Surrogate-model predictions

Q: What does estimated hybrid DFT (HSE06) give for a pair made of a vanadium-on-C substitution and a Be-on-C substitution in 3C-SiC in F-43m, #216?
A: The binding energy of the complex (neutral pair from neutral constituents, positive = bound) is 2.38 eV.

Task: estimate the ML-estimated HSE06 result for the first-neighbour pair formed by the Li_Ga substitutional defect and W at a site normally held by Ga in β-Ga2O3 (remark: shallow levels aren't counted).
Answer: +2/+1 level, VBM-referenced 0.55 eV

Q: What does ML-predicted HSE06 give for the Sb_Ga substitutional defect adjacent to substitutional Sn on the Ga site in alpha-GaN?
A: The pair binding energy at total charge +1 is -0.35 eV.

Task: estimate the surrogate HSE06 result for the first-neighbour pair formed by a single As atom replacing O and an empty O lattice site in B1 MgO (remark: shallow levels aren't counted).
Answer: ε(+2/+1) measured down from the conduction band edge 4.38 eV

Q: What does ML-predicted HSE06 give for Sn on Cu's site next to Sr on Cu's site in Cu2O in Pn-3m?
A: The complex binding energy, Sn_Cu(0) + Sr_Cu(+1) → Sn_Cu–Sr_Cu(+1) is 0.17 eV.

Q: What does estimated HSE06 give for Zn at a Zr site beside Y on the Zr site in monoclinic ZrO2 in P21/c (remark: shallow levels aren't counted)?
A: The location of ε(0/-1) above the valence band edge is 0.83 eV.

Q: What does surrogate HSE06 give for a substitutional Ca impurity at the Y site neighboring a vanadium interstitial defect in cubic yttria?
A: The binding energy of the complex for (Ca_Y-vanadium_i)^1+ from Ca_Y^1- + vanadium_i^2+ (positive = bound) is 0.89 eV.

Q: What does surrogate HSE06 give for the first-neighbour pair formed by a vacant Al site and substitutional Te on the N site in wurtzite AlN?
A: The binding energy at E_F = the conduction band's bottom is 3.69 eV.

Q: What does surrogate HSE06 give for a complex of a C atom occupying an Al site and substitutional Y on the Al sublattice in theta-Al2O3?
A: The binding energy with the Fermi level at the conduction band's bottom is 1.36 eV.

Task: estimate the surrogate HSE06 result for nitrogen substituting for carbon next to platinum in place of one carbon atom in diamond (C).
Answer: complex binding energy with E_F at mid-gap 3 eV

Task: estimate the ML-estimated HSE06 result for Cu occupying one Hf site next to the F-on-O substitution in m-HfO2.
Answer: pair binding energy at total charge -2 1.42 eV

Task: estimate the ML-predicted HSE06 result for a nearest-neighbor pair of Li at a Si site and Fe on the Si site in beta-Si3N4 in P63/m (remark: shallow levels aren't counted).
Answer: transition level for +1/0 relative to the VBM 0.36 eV

Q: What does ML-predicted HSE06 give for interstitial Cu diffusion in HfZrO4 in Pc (ordered ferroelectric, charge +1)?
A: The rate-limiting migration barrier is 1.19 eV.

Task: estimate the estimated HSE06 result for a complex of titanium replacing an indium atom and a vacant gallium site in InGaZnO4 in P2/m (an ordered alloy) (remark: shallow levels aren't counted).
Answer: ε(+2/+1) − E_V 0.05 eV

Task: estimate the ML-HSE06 result for a nearest-neighbor pair of a Co_i interstitial and a Sb_Mo substitution in bulk 2H-MoS2.
Answer: complex binding energy with E_F at the valence band's top 0.48 eV

Task: estimate the estimated HSE06 result for substitutional Na on the Be site directly beside Zn occupying one Be site in wurtzite BeO (remark: shallow levels aren't counted).
Answer: thermodynamic 0/-1 level above the valence band 2.21 eV

Q: What does estimated HSE06 give for the Al_In-Cd_In pair in zinc-blende InP?
A: The binding energy (positive if they attract) (Fermi level at the valence band's top) is 0.01 eV.

Q: What does ML-estimated r2SCAN give for Si migration by the interstitial mechanism in GaP in F-43m (zinc-blende, charge 0)?
A: The migration barrier is 0.78 eV.

Q: What does surrogate HSE06 give for Cl on the O site paired with a V_In vacancy in bixbyite In2O3?
A: The binding energy (positive if they attract) (Fermi level at the host's own trapped hole's level) is 0.63 eV.

Q: What does surrogate HSE06 give for interstitial Cl next to interstitial Li in diamond cubic Si?
A: The stabilization energy of the pair in Cl_i(0) + Li_i(+1) → Cl_i–Li_i(+1) is 0.36 eV.

Task: estimate the ML-HSE06 result for Al on the Si sublattice directly beside interstitial N in α-quartz SiO2 (remark: shallow levels aren't counted).
Answer: energy of the +1/0 transition above the valence band top 1.82 eV

Q: What does surrogate HSE06 give for substitutional aluminum on the scandium sublattice paired with an extra, interstitial copper atom in bixbyite Sc2O3 (remark: shallow levels aren't counted)?
A: The transition level above valence band (+3/+2) is 0.4 eV.

Task: estimate the ML-estimated HSE06 result for N on the F sublattice adjacent to one Sr atom in place of a host Ca atom in fluorite CaF2 (remark: shallow levels aren't counted).
Answer: +3/+2 thermodynamic level below the CBM 7.57 eV

Q: What does ML-predicted HSE06 give for a S_As substitution paired with a Ti atom occupying a Ga site in zinc-blende GaAs?
A: The neutral complex dissociation energy is 0.3 eV.

Task: estimate the ML-estimated r2SCAN result for the C interstitial [+2] in Si2N2O in Cmc21 (orthorhombic).
Answer: diffusion barrier 1.33 eV

Q: What does ML-HSE06 give for an extra Li atom between lattice sites in the first coordination shell of an extra C atom between lattice sites in litharge-type SnO?
A: The defect-pair binding energy for C_i(0) + Li_i(+1) → C_i–Li_i(+1) is 0.53 eV.

Q: What does ML-predicted HSE06 give for Cl substituting for O paired with the Hf_La substitutional defect at nearest-neighbour distance in hexagonal La2O3 in P-3m1 (remark: shallow levels aren't counted)?
A: The thermodynamic -1/-2 level above the valence band is 5.13 eV.

Q: What does surrogate r2SCAN give for the 0 state of C on interstitial sites in ZnTe in F-43m (zinc-blende)?
A: The rate-limiting migration barrier is 0.62 eV.

Task: estimate the surrogate HSE06 result for the Sb_Ge-Na_i complex in diamond-cubic Ge.
Answer: fixed-charge binding energy for Sb_Ge(+1) + Na_i(+1) → Sb_Ge–Na_i(+2) -0.29 eV

Q: What does estimated HSE06 give for the nearest-neighbour pair of one Sn atom in place of a host Si atom and Te occupying one O site in HfSiO4 in I41/amd (remark: shallow levels aren't counted)?
A: The thermodynamic +2/+1 level above the valence band is 2.01 eV.

Q: What does ML-estimated HSE06 give for mobile interstitial Fe in charge state +3 in YOF (rhombohedral)?
A: The migration barrier is 2.33 eV.

Task: estimate the estimated r2SCAN result for migration of interstitial Mo in GeO2 in P42/mnm (rutile, charge +2).
Answer: hopping barrier for long-range diffusion 1.47 eV